{"formula": "tetragonal Al13Fe3Ti15W17", "sg": "I4/mmm", "xc": "ML-DFT (r2SCAN)", "estimated E_gap [eV]": 0.0}
{"formula": "orthorhombic cerium monocarbide", "sg": "Amm2", "xc": "ML-r2SCAN+rVV10", "estimated E_gap [eV]": 0.0}